crystal & symmetry & case & theory & formation energy [eV] \\
\hline
Pt$_{2}$Sn$_{2}$SeS & P2$_{1}$ & neutral S monovacancy, S-rich & ML-r²SCAN+rVV10 & 2.9 \\
As$_{2}$Te$_{2}$O$_{11}$ & P-1 & neutral O monovacancy, O-rich & ML-r2SCAN & 1.8 \\
Hf4PbN2 & Cmcm & neutral N vacancy, N-rich & ML-r2SCAN & 3.6 \\
Al$_{4}$Cu$_{2}$AgAuS$_{8}$ & Cc & neutral Al monovacancy, Al-rich & ML-r²SCAN+rVV10 & 4.4 \\
Ba$_{8}$RhPdAg$_{2}$ & P2/m & neutral Ba monovacancy, Ba-rich & ML-r2SCAN & 1.4 \\
Hf$_{6}$CS$_{5}$ & C2/m & neutral S monovacancy, S-rich & ML-r2SCAN & 3.8 \\
Fe$_{2}$GaIr$_{2}$ & Pmmn & neutral Ga monovacancy, Ga-rich & ML-r2SCAN & 2.1 \\
SrWO4 & I41/a & neutral Sr vacancy, Sr-rich & ML-r2SCAN & 12.0 \\
V5Si3 & P63/mcm & neutral Si vacancy, Si-rich & ML-r2SCAN & 3.6 \\
Chevrel-type NaMo$_{6}$S$_{8}$ & - & neutral Mo monovacancy, Mo-rich & ML-r²SCAN+rVV10 & 2.7 \\
Sr$_{3}$AlScO$_{6}$ & R-3c & neutral O monovacancy, O-rich & ML-r2SCAN & 7.0 \\
C$_{26}$H$_{19}$N$_{3}$O$_{6}$ & C2 & neutral N monovacancy, N-rich & ML-r2SCAN & 1.4 \\
BeSiP2 & I-42d & neutral P vacancy, P-rich & ML-r²SCAN+rVV10 & 3.7 \\
TaMo2Te2Se4 & P3m1 & neutral Ta vacancy, Ta-rich & ML-r²SCAN+rVV10 & 4.1 \\
CsCdGaF$_{6}$ & Imma & neutral Cs monovacancy, Cs-rich & ML-r2SCAN & 7.0 \\
rhombohedral HgMnO$_{3}$ & - & neutral O monovacancy, O-rich & ML-r2SCAN & 2.0 \\
CAg & Cmcm & neutral C monovacancy, C-rich & ML-r2SCAN & 2.0 \\
MgZr$_{4}$N$_{4}$ & I4/m & neutral N monovacancy, N-rich & ML-r2SCAN & 3.9 \\
BaAgZn$_{2}$ & Pmmn & neutral Zn monovacancy, Zn-rich & ML-PBEsol & 0.7 \\
Zr$_{3}$SeO$_{8}$ & P2 & neutral O monovacancy, O-rich & ML-r2SCAN & 3.1 \\
ZrAuSe$_{4}$ & P2/m & neutral Se monovacancy, Se-rich & ML-r²SCAN+D4 & 0.7 \\
CaCu$_{3}$Sn$_{4}$O$_{12}$ & Fmmm & neutral O monovacancy, O-rich & ML-r2SCAN & 3.7 \\
CaSr$_{2}$N$_{2}$ & P-3m1 & neutral N monovacancy, N-rich & ML-r2SCAN & 2.0 \\
InGa2AlO6 & Pna21 & neutral Al vacancy, Al-rich & ML-r2SCAN & 12.5 \\
GdHfN$_{2}$ & P6$_{3}$/mmc & neutral N monovacancy, N-rich & ML-r2SCAN & 4.1 \\
K$_{2}$TlYO$_{4}$ & P2/m & neutral Y monovacancy, Y-rich & ML-r2SCAN & 13.0 \\
MgSc$_{2}$O$_{4}$ & Fd-3m & neutral O monovacancy, O-rich & ML-r²SCAN+rVV10 & 7.2 \\
Na$_{2}$Pt$_{2}$O$_{7}$ & Fd-3m & neutral O monovacancy, O-rich & ML-r2SCAN & 0.2 \\
KNaTeS$_{2}$ & Cc & neutral S monovacancy, S-rich & ML-r²SCAN+rVV10 & 1.0 \\
BaGa$_{4}$O$_{7}$ & C2/c & neutral O monovacancy, O-rich & ML-r2SCAN & 4.0 \\
Li$_{4}$Ag$_{5}$CuCd$_{4}$Al$_{8}$Ga$_{2}$S$_{24}$ & P-4 & neutral Ag monovacancy, Ag-rich & ML-r2SCAN & 0.8 \\
SbVO$_{5}$ & Pnma & neutral O monovacancy, O-rich & ML-r2SCAN & 2.8 \\